{"compound": "CsRbKI3", "space_group": "P21/m", "method": "ML-r²SCAN+rVV10", "electron mass (along c) [m_e]": 0.4}
{"compound": "FrLiPuSe₃", "space_group": "Cmcm, #63", "method": "ML-r²SCAN+rVV10", "electron mass (along c) [m_e]": 6}
{"compound": "KRb2Tl2Cl9", "space_group": "P21/c", "method": "ML-r²SCAN+rVV10", "electron mass (along c) [m_e]": 0.8}
{"compound": "La₃(TeO₆)(AlO₃)", "space_group": "P6₃, #173", "method": "ML-r²SCAN", "electron mass (along c) [m_e]": 0.9}
{"compound": "LaAgCdAs₂", "space_group": "P3m1, #156", "method": "ML-r²SCAN", "electron mass (along c) [m_e]": 0.4}
{"compound": "RbLaSnS4", "space_group": "P21/m", "method": "ML-r²SCAN+rVV10", "electron mass (along c) [m_e]": 1.4}
{"compound": "ScTaAsPO8", "space_group": "C2/c", "method": "ML-r²SCAN", "electron mass (along c) [m_e]": 2.0}
{"compound": "Al(NH3)F3", "space_group": "Aem2", "method": "ML-r²SCAN+rVV10", "electron mass (along c) [m_e]": 0.6}
{"compound": "MgAlSiBr", "space_group": "P4/m, #83", "method": "ML-r²SCAN", "electron mass (along c) [m_e]": 0.6}
{"compound": "Cs₂Ni₂CoS₄", "space_group": "Fmmm, #69", "method": "ML-r²SCAN", "electron mass (along c) [m_e]": 3}
{"compound": "LaYHg₄N₈", "space_group": "I4₁/a, #88", "method": "ML-r²SCAN", "electron mass (along c) [m_e]": 0.8}
{"compound": "BaSrZrSnO₆", "space_group": "P4/nmm, #129", "method": "ML-r²SCAN+rVV10", "electron mass (along c) [m_e]": 0.6}
{"compound": "BaBPO5", "space_group": "R-3m", "method": "ML-r²SCAN", "electron mass (along c) [m_e]": 0.5}
{"compound": "Rb₃YNb₂O₈", "space_group": "P3̄m1, #164", "method": "ML-r²SCAN", "electron mass (along c) [m_e]": 1.4}
{"compound": "Fr₄OsO₆", "space_group": "R3̄c, #167", "method": "ML-r²SCAN", "electron mass (along c) [m_e]": 2.4}
{"compound": "Rb₂LiSnBr₅", "space_group": "P1̄, #2", "method": "ML-r²SCAN+rVV10", "electron mass (along c) [m_e]": 1.2}